Surrogate-model predictions

* zinc-blende SiGe [F-43m], Au_Si substitutional defect paired with P at a site normally held by Ge at nearest-neighbour distance, an ordered alloy: surrogate HSE06 (remark: shallow levels aren't counted) 0/-1 charge-state transition energy above the VBM 0.61 eV
* litharge-type SnO, nearest-neighbour configuration of Zr on the Sn sublattice and B occupying one Sn site: estimated HSE06 E_B (neutral) 0.14 eV
* polar orthorhombic HfO2, first-neighbour pair formed by Ta substituting for Hf and the Cu_i defect: estimated HSE06 (remark: shallow levels aren't counted) (-5/-6) level measured from the valence band maximum 5.92 eV
* baddeleyite (ZrO2), Ge_Zr-W_Zr pair: ML-estimated HSE06 binding energy, neutral complex from neutral partners 0.2 eV
* wurtzite GaN, one Cu atom in an interstitial position paired with the Si-on-Ga substitution at nearest-neighbour distance: ML-predicted HSE06 (remark: shallow levels aren't counted) +2/0 level relative to the VBM 2.55 eV
* diamond cubic Si [Fd-3m], nearest-neighbor pair of interstitial manganese and interstitial lithium: ML-estimated HSE06 pair binding energy at total charge +1 0.3 eV
* wurtzite ZnO, Sn_Zn-Cu_i pair: ML-HSE06 binding energy of the neutral pair 0.2 eV
* rutile TiO2, vacant Ti site immediately neighbouring an interstitial Na atom: estimated HSE06 (remark: shallow levels aren't counted) ε(-1/-2) − E_V 1.34 eV
* bixbyite In2O3, nearest-neighbour pair of the Sn_In substitutional defect and a single Mn interstitial: ML-estimated HSE06 binding energy in the neutral charge state -0.01 eV
* zinc-blende GaP [F-43m], 1NN complex of a single Se atom replacing P with S at a site normally held by P: ML-HSE06 (remark: shallow levels aren't counted) CBM-referenced depth of ε(+2/0) 0.06 eV
* beta-Ga2O3, complex of substitutional fluorine on the oxygen sublattice and lanthanum substituting for gallium: surrogate HSE06 pair binding energy (F_O(+1) + La_Ga(0) → F_O–La_Ga(+1)) 0.25 eV
* Si2N2O, W interstitial in charge state +3, orthorhombic: ML-predicted r2SCAN rate-limiting migration barrier 1.17 eV